Crystal & Symmetry & Theory & Result \\
\hline
double perovskite Sr$_2$MnUO$_6$ & - & ML-r²SCAN+U & elastic constant (C33) 189 GPa \\
Ta(110) on KMgF3(110) (cubic perovskite structure) & - & ML-r²SCAN+rVV10 & spacing 2.00 Å \\
Ti$_2$NiPd & Pmm2, No. 25 & ML-DFT (r2SCAN) & permittivity at 633 nm (ε2) 18.6 \\
BeHfTeO$_6$ & P$\bar{3}$1c, No. 163 & ML-r²SCAN shifted to the HSE06 gap & refractive index at 589 nm 1.96 \\